glassy Te-Se-Ga-As (26 at.% Se, 13 at.% Ga and 7 at.% As, balance Te) was studied in an ML model of a learned potential, where its ρ equals 5.23 g cm⁻³. Rb2BaTi2O6 in No. 139 was studied in ML-r2SCAN, where its m_h* equals 2.16 m0. N on S's site in Ag2MgGeS4 in I-4 was studied in ML-DD-RSH-CAM (remark: further charges may be stable), where its acceptor level (0/-) above E_v equals 1.19 eV. Within ML-r2SCAN with HSE06's shift, glassy S-Si-Se (38 at.% Si and 18 at.% Se, balance S) (remark: a learned potential made the glass; this method failed a lab check) is found to have a predicted Tauc-plot optical bandgap of 2.77 eV. Within ML-r2SCAN with HSE06 band edges, interstitial O in Cd4OSe3 in No. 31 (remark: further charges may be stable) is found to have a donor level (+/0) above E_v of 0.53 eV. Li replacing Ca in Ca2NF in No. 227 (in the growth regime where the defect forms most readily) was studied in ML-r2SCAN with HSE06 band edges (remark: further charges may be stable), where its formation energy (E_F = E_g/2) equals 0.73 eV. the interface between crystalline V3CdC4 and a-Al2O3 was studied in ML-r2SCAN (remark: a learned potential made the glass), where its work of adhesion W_ad for rigid separation equals 1.01 J/m². Li2SrSnO4 in No. 1 was studied in ML-r2SCAN+U, where its electron effective mass equals 0.49 m0. Within ML-r2SCAN with hybrid band edges, amorphous Sc0.7Al0.3O1.5 on Ge (remark: a learned potential made the glass; this method failed a lab check) is found to have an electron tunneling barrier of 2.83 eV. PrMg2Si2 in P4/nmm was studied in ML-r2SCAN, from the Fermi surface, where its mean intraband plasma frequency equals 4.01 eV. Within ML-r2SCAN with hybrid band edges, an a-Si0.6B0.4O1.45S0.36/1L WS2 gate stack (remark: a learned potential made the glass; this method failed a lab check) is found to have an electron tunneling barrier of 2.76 eV. Within ML-r2SCAN+U and PBEsol+U, Mg7MnV4O16 in No. 5 is found to have a high-frequency dielectric constant of 4.79.